Within ML-r2SCAN+rVV10 with HSE06 band edges, SiO2 (001) [P43212]/tetragonal Sr2ZnN2 (110) is found to have a band offset VBM(film) − VBM(substrate) of -3.64 eV.

tetragonal AlInAs2 (112) [zincblende (110)]/hexagonal WSe2 (0001), coincidence cell 2 was studied in ML-r2SCAN+rVV10 with HSE06 band edges, where its band offset VBM(film) − VBM(substrate) equals -0.19 eV.

cubic Cu3NbSe4 (100)/cubic Ge (111) was studied in ML-r2SCAN+rVV10 with HSE06 band edges, where its band offset VBM(film) − VBM(substrate) equals -1.14 eV.

Within ML-r2SCAN+rVV10 with HSE06 band edges, tetragonal Cu2ZnSiTe4 (001)/tetragonal HfO2 (100), coincidence cell 2 is found to have a band offset VBM(film) − VBM(substrate) of 3.35 eV.

monoclinic Mg3P2O8 (011)/orthorhombic As2SO6 (001) was studied in ML-r2SCAN+rVV10 with HSE06 band edges, where its band offset VBM(film) − VBM(substrate) equals -0.56 eV.

Within ML-r2SCAN+rVV10 with HSE06 band edges, hexagonal CdSe (10-10)/tetragonal KAgO (110) is found to have a band offset VBM(film) − VBM(substrate) of 0.20 eV.

Within ML-r2SCAN+rVV10 with HSE06 band edges, orthorhombic Sr3Sn2O7 (100)/tetragonal BaO2 (001) is found to have a band offset VBM(film) − VBM(substrate) of -0.21 eV.

Within ML-r2SCAN+rVV10 with HSE06 band edges, rhombohedral Sb2Te2Se (0001)/cubic InSb (111)A is found to have a band offset VBM(film) − VBM(substrate) of -0.51 eV.

cubic RbH (100)/cuprite Cu2O (110) was studied in ML-r2SCAN+rVV10 with HSE06 band edges, where its band offset VBM(film) − VBM(substrate) equals -1.31 eV.

tetragonal InGaSb2 (100) [zincblende (110)]/tetragonal SrMoO4 (001) was studied in ML-r2SCAN+rVV10 with HSE06 band edges, where its band offset VBM(film) − VBM(substrate) equals 4.17 eV.

Within ML-r2SCAN+rVV10 with HSE06 band edges, monoclinic Y2SiO5 (11-1)/cuprite Cu2O (110) is found to have a band offset VBM(film) − VBM(substrate) of -2.76 eV.

tetragonal CuGaSe2 (101)/orthorhombic PbZrO3 (001) was studied in ML-r2SCAN+rVV10 with HSE06 band edges, where its band offset VBM(film) − VBM(substrate) equals 1.56 eV.

Within ML-r2SCAN+rVV10 with HSE06 band edges, orthorhombic MoO3 (100)/zinc-blende BeTe (110) is found to have a band offset VBM(film) − VBM(substrate) of -2.90 eV.

Within ML-r2SCAN+rVV10 with HSE06 band edges, cubic SrTiO3 (100)/α-GaGeTe (0001) is found to have a band offset VBM(film) − VBM(substrate) of -2.01 eV.

Within ML-r2SCAN+rVV10 with HSE06 band edges, P-3m1 SnS2(0001) on Pnnm RuAs2(010), fit 2 is found to have a band offset VBM(film) − VBM(substrate) of -0.99 eV.

tetragonal AgInS2 (101)/trigonal SiO2 (10-10) was studied in ML-r2SCAN+rVV10 with HSE06 band edges, where its band offset VBM(film) − VBM(substrate) equals 3.26 eV.